Estimates, from a fitted model

Ca₄H₃N₃FCl has a room-temperature ML-estimated bandgap of 3.32 eV.

La₄Se₂.₁₉S₀.₈₁O₄ has a room-temperature ML-estimated bandgap of 2.75 eV.

Ti₃Bi₄P₂S₄O₁₃ has a room-temperature ML-estimated bandgap of 2.59 eV.

Cd(FeSe2)2 has a room-temperature ML-estimated bandgap of 0.17 eV.